Approximate values from a learned model for possibly hypothetical materials.

ML-r2SCAN, without spin-orbit coupling, averaged at 300 K, over all directions gives LHO [#227] a ⟨mh*⟩ of 1.8 m₀.
ML-r2SCAN+rVV10 with HSE06 band edges gives S on Zn's site in ZnIn3S4 [R-3m] (in the growth that favours it most) (remark: further charges may be stable) a formation energy ΔEf with the Fermi level at the center of the bandgap of 1.6 eV.